Within ML-r2SCAN, Ga2SiSe [I-42d] is found to have an isotropic average of the lattice thermal conductivity tensor at 300 K without isotopic disorder (phonon Boltzmann equation, r2SCAN meta-GGA) of 11.9 W m⁻¹ K⁻¹.

Within ML-r2SCAN, the (211) face of As3O7F [Pmmn, orthorhombic] is found to have an E_vac − E_VBM of 8.58 eV.

InGd3O6 [P-1, triclinic] was studied in ML-r2SCAN and HSE06, where its static relative permittivity equals 14.9.

Be2AcRbSiS6 [I41/amd, tetragonal] was studied in ML-r2SCAN+rVV10, where its heat of formation equals -1.46 eV per atom.

Within ML-r2SCAN, I in Co at 800 K is found to have a free energy of grain boundary segregation of -1.25 eV.

Within ML-r2SCAN+rVV10, P-3m1 Er2O2Se(0001) on Fd-3m Ge(111) (remark: this method failed a lab check) is found to have a work per unit area to separate the interface into two free surfaces of 0.83 J m-2.

Within ML-RPBE, the (001) surface of Ba2IrO4 [I4/mmm] is found to have an E_ads of CO (RPBE) of -0.59 eV.

crystalline HfW on top of a-ZrO2 was studied in ML-r2SCAN (remark: a learned potential made the glass; this method failed a lab check), where its metal gate effective work function equals 3.62 eV.